Predictions of a model fitted to DFT for known or invented materials (not calculations)

Within ML-r2SCAN+rVV10, Ra3In2MoO9 (space group P-3m1) is found to have an estimated E_g of 2.14 eV.